Estimated by a model fitted to DFT

| compound | method | remark | work of separation [J/m²] |
|---|---|---|---|
| Fddd TiGe2(111) on Pbam PbZrO3(100) | ML-predicted r2SCAN+rVV10 | this method failed a lab check: work of separation | 0.8 |